Learned estimates of DFT results for known or invented materials.

Within ML-r²SCAN+rVV10 with HSE06 band edges, a film of orthorhombic GeSe(100) on cubic BaSnO3(100) is found to have a valence band offset Ev(film) − Ev(substrate) of 2.35 eV.
a film of cubic Na2Te(111) on cubic RbCl(100) was studied in ML-r²SCAN+rVV10 with HSE06 band edges, where its valence band offset Ev(film) − Ev(substrate) equals 3.01 eV.
a film of cubic K2SiF6(111) on orthorhombic Mg2SiO4(010) was studied in ML-r²SCAN+rVV10 with HSE06 band edges, where its valence band offset Ev(film) − Ev(substrate) equals -3.00 eV.
Within ML-r²SCAN+rVV10 with HSE06 band edges, a film of monoclinic HfZrO4(001) [ferroelectric hafnia (100)] on tetragonal Ba2OTe(001), coincidence cell 2 is found to have a valence band offset Ev(film) − Ev(substrate) of -3.09 eV.
Within ML-r²SCAN+rVV10 with HSE06 band edges, a film of trigonal SrSb2O6(11-20) on cubic Rb2Te(111) is found to have a valence band offset Ev(film) − Ev(substrate) of -3.04 eV.
Within ML-r²SCAN+rVV10 with HSE06 band edges, a film of cubic GaP(110) on orthorhombic BiGaO3(100) is found to have a valence band offset Ev(film) − Ev(substrate) of 1.78 eV.
a film of orthorhombic LaBO3(100) on tetragonal ZnSiAs2(110), coincidence cell 2 was studied in ML-r²SCAN+rVV10 with HSE06 band edges, where its valence band offset Ev(film) − Ev(substrate) equals -3.62 eV.
Within ML-r²SCAN+rVV10 with HSE06 band edges, a film of cubic Na2O(111) on cubic BaSnO3(100) is found to have a valence band offset Ev(film) − Ev(substrate) of 0.62 eV.
Within ML-r²SCAN+rVV10 with HSE06 band edges, a film of cubic BaZrO3(110) on orthorhombic Pb3O4(110) is found to have a valence band offset Ev(film) − Ev(substrate) of -1.00 eV.
a film of cubic YN(100) on cubic Si(111) was studied in ML-r²SCAN+rVV10 with HSE06 band edges, where its valence band offset Ev(film) − Ev(substrate) equals -0.57 eV.
Within ML-r²SCAN+rVV10 with HSE06 band edges, a film of monoclinic XeF4(10-2) on cubic Rb2S(110) is found to have a valence band offset Ev(film) − Ev(substrate) of -2.25 eV.
a film of trigonal La2O3(01-11) on rhombohedral Al4C3(0001) was studied in ML-r²SCAN+rVV10 with HSE06 band edges, where its valence band offset Ev(film) − Ev(substrate) equals -2.39 eV.